# Surrogate-model predictions for materials that may not exist

[ML-r²SCAN] non-crystalline Si33.8Al5.5O30.3N30.3 (remark: a learned potential made the glass): static relative permittivity ε_r = 6.76
[ML-HSE06+SOC] In0.5625Al0.0625Ga0.375As/InAs0.0625P0.9375 interface grown on GaAs(001) (remark: this method failed a lab check): conduction band offset ΔE_c (positive if lower in In0.5625Al0.0625Ga0.375As) = 0.19 eV
[ML-r2SCAN+rVV10] orthorhombic SrCO3 (101) with a cubic LiH (100) overlayer (remark: this method failed a lab check): ideal work of separation = 0.49 J m⁻²
[ML-r2SCAN+U and HSE06] MgNi2(VO4)2 [P312]: electronic contribution to the dielectric constant = 4.15
[ML-r2SCAN+rVV10] non-crystalline Si34Zr5.5O23N37.5 (remark: a learned potential made the glass): Young's modulus = 173 GPa
[ML-BEEF-vdW, on RPBE's structures] Ag5Se4 [#14], (001) surface plane: adsorption energy ΔE_H calculated with the BEEF-vdW functional = 0.18 eV
[ML-r²SCAN] Hf2GaSi3 [#38]: estimated band-gap energy = 0.00 eV
[ML-HSE] RbCdGeP2 [#2], (-121) surface plane, from the bulk band edges: ionization energy = 4.11 eV
[ML-r2SCAN, quasi-harmonic to first order] BaYBi [#129]: r2SCAN-calculated average linear thermal expansivity at room temperature = 14.8 ppm/K
[ML-r²SCAN] GeTiO3 [P4mm]: compression modulus = 65 GPa
[ML-r2SCAN+rVV10] CsTlTe [P4/nmm]: shear modulus μ = 5.9 GPa
[ML-RPBE] ZrV2Ge [#63], (100) surface plane: adsorption energy of atomic oxygen at the GGA-RPBE level = -2.83 eV
[ML-r2SCAN+rVV10] CaF2 (111)/NiAl (110) interface (remark: this method failed a lab check): ideal work of separation = 0.44 J m⁻²
[ML-HSE06+D3] Sr2ZnAl [#38]: estimated band-gap energy = 0.00 eV
[ML-G0W0 with spin-orbit coupling] LiGaAlSbO6 [#33]: estimated band-gap energy = 5.58 eV
[ML-HSE] BAsO3 [#2]: estimated band-gap energy = 5.53 eV